Q: What does ML-r2SCAN+rVV10 with HSE06 band edges give for LaZn(100) (Pm-3m) deposited on CaSnO3(010) (Pnma) (remark: this method failed a lab check)?
A: The electron barrier is 0.0 eV.